Predictions of a model fitted to DFT for real and hypothetical materials

C6H4CdN2O4S3 (P212121) | ML-HSE06 hybrid DFT | predicted band gap: 3.87 eV
Ra$_3$Ba$_3$Si$_2$O$_{10}$ (Cmcm) | ML-r2SCAN meta-GGA | predicted band gap: 3.97 eV
AuAgRa$_4$O$_6$ (P1), (110)-oriented surface, from the bulk band edges | ML-r2SCAN meta-GGA | ionization potential: 3.22 eV
AgYTeS (R$\bar{3}$m), (0001)-oriented surface, from the bulk band edges | ML-HSE06 hybrid DFT | ionization potential: 5.53 eV
glassy Mg$_{23.7}$Ga$_{21}$O$_{55.3}$ | an ML model of a learned potential | density: 3.65 g/cm³
Ca5Ni3 (I4/mcm) | ML-r2SCAN meta-GGA | bulk modulus: 36.2 GPa
K2H21C16O11 (P21/c) | ML-r2SCAN meta-GGA | electronic permittivity by r2SCAN: 2.61
Fe (110) on top of TeO$_2$ (100) | ML-r2SCAN+rVV10 with HSE06 band edges | electron barrier: 2.04 eV